Neural-network predictions (not simulated directly)

## HgNiSe2 (R-3m)
ML-r2SCAN+rVV10 results
modulus of rigidity: 14.6 GPa

## hexagonal HfZrW8C10 (P63/mmc, No. 194)
ML-r2SCAN results
modulus of rigidity: 241 GPa